Output of a DFT surrogate (not first-principles results).

Compound	Symmetry	Method	Surface energy [J m⁻²]
hexagonal Sm2AlTe3(20-21)	P6/mmm	ML-r2SCAN	0.44
cubic TaN3(100)	Fm-3m	ML-r2SCAN	0.41